Mo on V's site in Ba2VN3 in Cmce was studied in ML-hybrid DFT (HSE06) (remark: further charges may be stable), where its E(+/0) - E$_{VBM}$ equals 2.30 eV.

bilayer Hf5P2S4 was studied in ML-r2SCAN+rVV10 (remark: this method failed a lab check), where its work of separation W$_{sep}$ equals 0.386 J/m2.

ScTh$_3$P$_2$O$_3$N in P3m1 was studied in ML-DFT (r2SCAN), where its average electron effective mass equals 0.69 m0.

amorphous Ga$_{33}$Ge$_{35}$Te$_{32}$ was studied in ML-r2SCAN+rVV10 (remark: a learned potential made the glass), where its volumetric mass density equals 5.39 g/cm³.

amorphous Hf$_{0.6}$Ge$_{0.21}$Y$_{0.19}$O$_{1.905}$ was studied in ML-r2SCAN+rVV10 (remark: a learned potential made the glass), where its energy of formation from the elements equals -3.34 eV per atom.

single-layer h-BN in contact with CoSi$_2$(111) was studied in ML-r2SCAN+rVV10, where its work of adhesion W$_{adh}$ for rigid separation equals 0.29 J/m2.

Within ML-hybrid DFT (HSE06), the $\mathrm{Cu_{i}}$ defect in La$_2$Pd$_2$O$_5$ in P4$_2$/m (remark: further charges may be stable) is found to have an acceptor ionization energy (0/-) of 2.55 eV.

Within ML-RPBE, the (301) surface of LaAl6Zn2 in P42/mnm is found to have an adsorption energy of atomic hydrogen at the GGA-RPBE level of -0.10 eV.

Within ML-HSE06 with spin–orbit coupling, an Al$_x$Ga$_{1-x}$N (x = 0.875)/In$_{0.0625}$Al$_{0.75}$Ga$_{0.1875}$N heterostructure on GaN(0001) (remark: this method failed a lab check) is found to have a valence band lineup (first layer measured from the second layer) of -0.05 eV.

MgMoB4 in P6/mmm was studied in ML-DFT (r2SCAN), where its bulk modulus K equals 217 GPa.

Within ML-hybrid DFT (HSE06), K$_2$ZrMn$_3$Tl$_7$Pd$_6$Cl$_{18}$ in Imm2 is found to have a predicted bandgap of 1.68 eV.

BaIr$_2$Sb$_2$ in Pnma was studied in ML-r2SCAN+rVV10, where its bulk modulus K equals 113 GPa.

Within ML-r2SCAN with HSE06 band edges, the Pd$_2$B–AlAs(001) interface (remark: this method failed a lab check) is found to have an electron Schottky barrier of 0.95 eV.

Within ML-r2SCAN+U, Cu3SnO4 in I-42m is found to have a shear modulus of elasticity of 24.7 GPa.

Within ML-r2SCAN+rVV10, Rb$_3$Na$_3$U$_2$Bi$_6$S$_{16}$ in P-1 (at 300 kelvin) is found to have an isotopically pure lattice thermal conductivity of 0.78 W/(m K).

Within ML-r2SCAN+rVV10, Hf$_6$Mg$_3$Ir$_4$S$_9$N$_2$ in R3m is found to have a shear modulus of elasticity of 67 GPa.